Cu₂GaGe (P3̄m1) was studied in ML-r2SCAN, where its predicted band gap equals 0.00 eV.

A lanthanum dopant on a mercury site in cinnabar mercury telluride was studied in ML-HSE06 (remark: further charges may be stable), where its (+/0) thermodynamic transition level above the valence band edge equals 0.99 eV.